Machine-learning estimates, not calculations

surrogate r2SCAN+rVV10 predicts that hexagonal chromium aluminum carbide (10-10) on an orthorhombic vanadium monoboride (111) substrate has a work of separation of 3.02 J/m^2.
surrogate r2SCAN+rVV10 predicts that orthorhombic IrGe(101) on a trigonal tantalum hemicarbide (01-11) substrate has a work of separation of 3.66 J/m^2.
surrogate r2SCAN+rVV10 predicts that rhombohedral lanthanum aluminate (10-14) on a trigonal silicon nitride (10-10) substrate has a work of separation of 3.04 J/m^2.
surrogate r2SCAN+rVV10 predicts that rhombohedral SnSb2Te4(0001) on a rhombohedral zinc metatitanate (0001) substrate has a work of separation of 0.42 J/m^2.
surrogate r2SCAN+rVV10 predicts that hexagonal titanium diboride (10-11) on a cubic iron monosilicide (110) substrate (remark: this method failed a lab check: work of separation) has a work of separation of 3.28 J/m^2.
surrogate r2SCAN+rVV10 predicts that tetragonal Mo5Ge3(101) on a rhombohedral indium borate (10-11) substrate (remark: this method failed a lab check: work of separation) has a work of separation of 2.01 J/m^2.
surrogate r2SCAN+rVV10 gives antimony(0001) on Ti-terminated 312 MAX-type titanium aluminum carbide 312 (0001) (remark: this method has passed no lab check, and failed one on pairs that react) a work of separation of 2.22 J/m^2.
surrogate r2SCAN+rVV10 gives rhombohedral PtCoO2(0001) on a tetragonal silver gallium sulfide (103) substrate (remark: this method failed a lab check: work of separation) a work of separation of 3.39 J/m^2.
surrogate r2SCAN+rVV10 gives Pca21 HfO2(100) on R-3m BaTiF6(10-10) a work of separation of 1.29 J/m^2.
surrogate r2SCAN+rVV10 predicts that cubic potassium(111) on an orthorhombic tantalum iridium telluride (001) substrate has a work of separation of 0.77 J/m^2.
surrogate r2SCAN+rVV10 predicts that tetragonal niobium arsenide (103) on a tetragonal indium(001) substrate has a work of separation of 1.36 J/m^2.
surrogate r2SCAN+rVV10 gives trigonal discandium carbide (0001) on a monoclinic lutetium niobate (010) substrate (remark: this method failed a lab check: work of separation) a work of separation of 1.77 J/m^2.
surrogate r2SCAN+rVV10 gives cubic lithium iodide (100) on a hexagonal lanthanum fluoride selenide (0001) substrate a work of separation of 0.62 J/m^2.
surrogate r2SCAN+rVV10 gives monoclinic hafnium tritelluride (001) on an orthorhombic CaTi2O4(010) substrate a work of separation of 1.36 J/m^2.
surrogate r2SCAN+rVV10 predicts that orthorhombic platinum digermanide (010) on a hexagonal beryllium(10-11) substrate has a work of separation of 2.21 J/m^2.
surrogate r2SCAN+rVV10 predicts that orthorhombic barium zinc fluoride (010) on a hexagonal CaIn2P2(10-10) substrate has a work of separation of 0.44 J/m^2.